Predictions of a model fitted to DFT for known or invented materials (not simulated directly):

- amorphous Se<sub>0.56</sub>Te<sub>0.41</sub>Fe<sub>0.03</sub>: ML-r2SCAN+rVV10 (remark: a learned potential made the glass) formation energy 0.07 eV/atom
- amorphous Fe63Co17Ta11P9: ML-r2SCAN meta-GGA (remark: a learned potential made the glass) formation energy -0.01 eV/atom
- amorphous S<sub>0.51</sub>Ge<sub>0.41</sub>Sb<sub>0.08</sub>: ML-r2SCAN+rVV10 (remark: a learned potential made the glass) formation energy -0.16 eV/atom
- amorphous La<sub>0.6</sub>Sr<sub>0.4</sub>O<sub>1.3</sub>: ML-r2SCAN+rVV10 (remark: a learned potential made the glass) formation energy -3.36 eV/atom